Compound, Space group, Method, ρ(300 K) [μΩ cm]
Sn2TiAlB8, P6/mmm, ML-DFT-PBEsol, 7.8
NbB3, Cmcm, ML-DFT-r2SCAN, 12.2
SrPdSi3, I4mm, ML-DFT-r2SCAN, 21.8
LaEuIn24, P4/mbm, ML-DFT-r2SCAN, 47
Mg3Sc2C5, R-3m, ML-DFT-r2SCAN, 32.4
PtTi6N4, I4/mmm, ML-DFT-r2SCAN, 41.6
CaAgGe2, P21/m, ML-DFT-r2SCAN, 36.9
TiW, Pm-3m, ML-PBEsol + SOC, 21.9
YTh2ZnGe6Rh2, P-42m, ML-DFT-r2SCAN, 48
Ta7Nb7ReHN9, R3m, ML-DFT-r2SCAN, 27.9
PaCo3B2, P6/mmm, ML-DFT-r2SCAN, 21.7
ScCd6In8, R-3, ML-DFT-r2SCAN, 28.2
Ho2NiAs2, P63/mmc, ML-DFT-r2SCAN, 56
YbNiGe2, Cmcm, ML-DFT-r2SCAN, 22.5
Ba7Rh3, P63mc, ML-DFT-r2SCAN, 153
RhPt6Sn, P4/mmm, ML-DFT-r2SCAN, 33.5